These calculated values have been blurred a little, so none is exact.

We consider interstitial Fe (Fe$_{i}$) diffusion in La$_2$O$_3$ (P$\bar{3}$m1, No. 164, hexagonal, charge state +1, unpaired electrons: 3), for which the approximate r2SCAN meta-GGA migration barrier (within the (0 0 1) plane) is 0.91 eV.
Note that the approximate r2SCAN meta-GGA upper bound on the migration barrier (in all three dimensions) for N migration by the interstitial mechanism in Co (P63/mmc, hcp) is about 1.49 eV.
In this work, the electron barrier from the lower sheet into the upper for a bilayer with PbFI on top of MoSSe at the approximate r²SCAN+rVV10 with HSE06 band edges level is about -0.66 eV.
For a system consisting of Bi in place of As at the interface of Al0.25Ga0.75As on GaAs(001) (1.56×10¹⁴ per cm²), the approximate r2SCAN meta-GGA energy relative to the main interface site (in place of As, in the first atomic layer of Al0.25Ga0.75As) is about 0.02 eV.
